Estimates, from a fitted model

CrSCl (space group Pmmn) | ML-estimated thermal conductivity κ | 3.9 W/(m K)